Machine-learning estimates:

Within ML-r2SCAN+U+rVV10, I<sub>8</sub>LiNa<sub>4</sub>V in #65 is found to have a mean electron mass of 12.0 electron masses.